Surrogate-model predictions

Within estimated r2SCAN+rVV10, Cmcm CaAg(001) on R-3m PtCoO2(0001) is found to have a work per unit area to separate the interface into two free surfaces of 3.87 J m⁻².